These calculated values have been blurred a little, so none is exact

1. polar orthorhombic HfO2, C at an O site next to Y on the Hf site: approximate HSE06 +1/0 thermodynamic level (from VBM) 2.77 eV
2. 4H-SiC, interstitial Pt atom [0]: approximate r2SCAN migration enthalpy (within the (0 0 1) plane) 0.91 eV